ML-r2SCAN gives a neutral Cu vacancy in Cu2BeGeTe4 (I-4) (Cu-rich) a formation energy E_f of 0.26 eV. ML-r2SCAN predicts that a neutral Ru vacancy in MnRuPtSb (F-43m) (Ru-rich) has a formation energy E_f of -0.42 eV.